# Approximate values from a learned model for known or invented materials

[ML-PBEsol] Y₃Sb₅Si (P6̄2m, No. 189), (0001) surface: surface energy σ = 0.55 J/m²